Within ML-r²SCAN+rVV10, the Cr (110)/BeO (10−10) interface (remark: this method failed a lab check) is found to have an ideal work of separation of 1.05 J/m2.
Within ML-DFT (r2SCAN), a (0 0 1)-oriented LaAgTe2 surface [P-421m] is found to have a surface energy σ of 0.34 J/m2.